A fitted model's guesses for possibly hypothetical materials (not first-principles results).

At the ML-r2SCAN meta-GGA level, hexagonal ordered GaSe0.25S0.75 [#194] (T = 300 K) shows a lattice thermal conductivity without isotope scattering of 19.4 W/mK.
According to ML-r2SCAN+rVV10, double-layer CrAg2S4 (remark: this method failed a lab check) has a W_sep of 0.306 J/m^2.
At the ML-r2SCAN with hybrid band edges level, the Mg0.8P0.2O1.3/GaN insulator-semiconductor interface (remark: a learned potential made the glass; this method failed a lab check) shows a CBM of Mg0.8P0.2O1.3 relative to GaN of 2.21 eV.
At the ML-r2SCAN+rVV10 level, P63/mmc WB2(0001) on R-3m NaN3(11-20) (remark: this method failed a lab check) shows an ideal work of separation of 1.56 J/m^2.
At the ML-r2SCAN meta-GGA level, the (021) surface of Ba3Ca2Ge3 [Cmcm] shows an E_vac − E_F of 2.22 eV.
At the ML model of a dielectric-dependent hybrid+SOC level, the β-AlIn0.5Ga0.5O3/β-AlIn0.25Ga0.75O3 heterojunction, (−201) orientation, at the in-plane lattice constant of β-Ga2O3 (remark: this method failed a lab check) shows a VBM of β-AlIn0.5Ga0.5O3 relative to β-AlIn0.25Ga0.75O3 of 0.30 eV.
At the ML model of the study of adsorption in HSE06+D4 (starting from r2SCAN's structures) level, the (210) surface of SrYScTe4 [Pnma] shows a nitrogen adsorption energy E_ads at the HSE06-D4 level of 1.02 eV.
According to ML-HSE06 hybrid DFT, monoclinic SrRbBO3 [#12] has an estimated bandgap energy of 5.25 eV.
According to ML-r2SCAN with HSE06's shift, amorphous SiYOxNy (Si:Y = 66:34, O:N = 71:29) (remark: a learned potential made the glass; this method failed a lab check) has an estimated optical gap E_opt from Tauc extrapolation of 4.95 eV.
According to ML-r2SCAN with HSE06 band edges, N at the O position in monoclinic MgAg2GeO4 [#10] (remark: further charges may be stable) has a (0/1−) CTL above the VBM of 0.85 eV.
At the ML-r2SCAN+rVV10 level, orthorhombic ScHo3Na4Se6S2 [#46] shows a direction-averaged phonon thermal conductivity of the isotopically pure crystal at 300 K from the Boltzmann transport equation with r2SCAN of 2.02 W/mK.
According to ML-r2SCAN meta-GGA, amorphous TeScMgOxNy (Te:Sc:Mg = 67:17:16, O:N = 86:14) (remark: a learned potential made the glass) has an estimated bandgap with tail states of 2.32 eV.
At the ML-r2SCAN+rVV10 with HSE06 band edges level, a ThTe(110) (Pm-3m) contact to CuAlO2(01-12) (R-3m) (remark: this method failed a lab check) shows an n-type SBH of 0.85 eV.
At the ML-r2SCAN meta-GGA level, the cubic GaNi6Si(211) surface [#225] shows an E_vac − E_F of 4.61 eV.
According to ML-r2SCAN+rVV10, amorphous Al54Si32Zn14 oxide (remark: a learned potential made the glass) has a formation energy of -2.93 eV per atom.
At the ML-r2SCAN+U and HSE06 level, monoclinic Na2FeTeO4F3 [#11] shows an electronic contribution to the dielectric constant of 2.85.
According to an ML model of the study of adsorption in HSE06+D4 (starting from r2SCAN+rVV10's structures), the trigonal AuBiTe2(0001) surface [#152] has an oxygen adsorption energy E_ads at the HSE06-D4 level of 1.98 eV.
According to an ML model of a dielectric-dependent hybrid+SOC, the SrGeO3/La0.5Y0.5Ga0.5Sc0.5O3 heterojunction, (001) orientation, at the in-plane lattice constant of Sr0.5Ca0.5SnO3 (remark: this method failed a lab check) has a VBM of SrGeO3 relative to La0.5Y0.5Ga0.5Sc0.5O3 of 0.15 eV.
According to ML-r2SCAN+rVV10 with HSE06 band edges, the MgWO4(11-1) (P2/c)/SrSi6N8(100) (Imm2) interface has a VBM of MgWO4 relative to SrSi6N8 of -2.06 eV.
At the ML-r2SCAN meta-GGA level, the tetragonal AlCu2Ni6(111) surface [#136] shows a surface energy γ of 2.17 J/m^2.
According to ML-r2SCAN+rVV10, the tetragonal FeCo2B2(201) surface [#127] has an E_vac − E_F of 5.14 eV.
According to ML-r2SCAN+rVV10, Cd(0001) on B-ended VB2(0001) (remark: this method failed a lab check) has an ideal work of separation of 1.68 J/m^2.
At the ML-r2SCAN meta-GGA level, crystalline MoRu on amorphous Al2O3 (remark: a learned potential made the glass) shows a rigid work of separation of 2.30 J/m^2.
According to ML-HSE06 hybrid DFT, Mn at the Sc position in triclinic Ga7ScO12 [#2] (remark: further charges may be stable) has a (1+/0) CTL above the VBM of 1.80 eV.
According to ML-r2SCAN meta-GGA, Al2O3 covered by crystalline MoIrN2, with 2 interfacial O atoms per nm² (remark: a learned potential made the glass; this method failed a lab check) has an EWF of 4.68 eV.
According to ML-r2SCAN+rVV10 with HSE06 band edges, Im-3m W(100) on Pm-3m ScF3(110) (remark: this method failed a lab check) has an n-type SBH of 2.07 eV.
At the ML-r2SCAN+rVV10 with HSE06 band edges level, the SiGe(110) (F-43m)/CsH(100) (Fm-3m) interface shows a VBM of SiGe relative to CsH of 0.27 eV.
According to ML-r2SCAN meta-GGA, Y2RhPt3Si4 [P-4m2] has a formation energy per atom of -1.19 eV per atom.
According to ML-r2SCAN+rVV10, the monoclinic TiAl2La3O9(010) surface [#12] (from the bulk band edges) has an IP of 3.00 eV.
According to ML-r2SCAN meta-GGA, rhombohedral BiSbF6 [#146] has an estimated bandgap energy of 4.86 eV.
According to an ML model of the study of adsorption in HSE06 (starting from r2SCAN's structures), the (001) surface of Cu2MgSnS4 [I-42m] has a DFT-HSE06 adsorption energy of atomic hydrogen of 0.99 eV.
At the ML-r2SCAN+rVV10 level, amorphous Si0.81Sc0.11B0.08O1.905 (remark: a learned potential made the glass) shows a formation energy of -3.01 eV per atom.